Please note that all values here are machine-learned estimates of the indicated method's results, not actual calculations or measurements. Some random noise has been added.

For a system consisting of the defect in diamond cubic Si (Fd-3m) made by adding one Cr atom in an interstitial position to a vacancy decorated with four N on adjacent substitutional sites, the ML-HSE06 interstitial detachment energy (cost of moving the added interstitial far from the cluster, all species neutral) is 0.3 eV.
The ML-r2SCAN data give the energy of segregation (dopant at the optimal interface site minus dopant in the semiconductor) for the W interstitial at the plane of contact between a-Al2O3 and Si3Ge(001) (remark: an idealized interface; a learned potential made the glass) as about 0.5 eV.
ML-HSE06 binding energy (positive if they attract) (between neutral defects) for the Cl–C complex (Cl(O)–C(Sn)) in α-SnO: 1.45 eV.
With exchange and correlation described by ML-HSE06, the binding energy E$_b$ (neutral defects, energy released on pairing) for interstitial Ni next to interstitial Pt in zinc-blende SiGe (F-43m, an ordered alloy) is about 1.0 eV.
Applied to the Co interstitial placed at the AuCu (relaxed from COD 9004223)-on-Si(001) interface (remark: an idealized interface), ML-r2SCAN gives the segregation energy (best interface site versus semiconductor bulk, negative values favour pile-up) as about -1.2 eV.
For the Pt interstitial in the interfacial region of Yb/SiGe(110) (remark: an idealized interface), we find the ML-r2SCAN interface segregation energy (lowest-energy interface site minus semiconductor bulk site) to be -3.6 eV.
